A fitted model's guesses for possibly hypothetical materials

With ML-r2SCAN+rVV10, we obtain for CaLi2SiO4 [Pmn21] an estimated electronic band gap of 5.80 eV.